Machine-learning estimates, not calculations

When lanthanum fluorosulfide (001)/Ba5Sb4(100) is calculated with ML-estimated r²SCAN+rVV10, the ideal work of separation is 0.67 J m-2.
When Cu2HgSiTe4(001)/Ba3TiS5(001) is calculated with ML-estimated r²SCAN+rVV10, the ideal work of separation is 0.75 J m-2.
When a film of iron(110) on hafnium germanate (112) (scheelite structure) is calculated with ML-estimated r²SCAN+rVV10 (remark: this method failed a lab check: a work of adhesion's change between two substrates), the ideal work of separation is 2.31 J m-2.
We ran ML-estimated r²SCAN+rVV10 on nickel carbide (01-12)/Zr2Ni(110) and found that its ideal work of separation is 4.98 J m-2.
We ran ML-estimated r²SCAN+rVV10 on Pnma PtGe(001) on R-3m Ba3V2O8(01-15) (remark: this method failed a lab check: work of separation) and found that its ideal work of separation is 0.88 J m-2.
When Fd-3m LaRh2(111) on P6/mmm YB2(10-11) is calculated with ML-estimated r²SCAN+rVV10, the ideal work of separation is 2.94 J m-2.
When Fm-3m ZrB12(111) on Fm-3m LaMg3(111) is calculated with ML-estimated r²SCAN+rVV10, the ideal work of separation is 4.23 J m-2.
When Pm-3n Nb3Sn(110) on P6/mmm TaB2(10-11) is calculated with ML-estimated r²SCAN+rVV10, the ideal work of separation is 4.35 J m-2.